Estimated by a model fitted to DFT

formula; functional; work of separation [J m⁻²]
I4/mmm NbPd3(001) with a Cmcm NiB(111) overlayer; ML-r2SCAN+rVV10; 4.04
Pm-3m SrTl(100) on P42/mnm IrO2(100); ML-r2SCAN+rVV10; 3.46